Estimates, from a fitted model

For each compound: ML-estimated elastic constant C44 [GPa]; ML-estimated melting point [K]; ML-estimated thermal conductivity [W/(m K)]; ML-estimated Debye temperature [kelvin]
Ir0.8Sb0.2, 78 2052 14.0 260
LaYTl2Te3S3, 13 1177 0.91 180
TlGa₂ [P6₃/mmc, hexagonal], 12 424 29.5 130
CsBr0.2Cl0.8, 8 898 0.73 160
TaAl₂ [P6₄22, hexagonal], 90 2035 20.6 420
EuMn2Ga4S9, 25 1387 1.74 280
Cu₀.₉₉₇₇O₀.₀₀₂₃, 76 1357 401 340
Zn₀.₆₁Co₀.₃₉O, 54 1764 6.7 430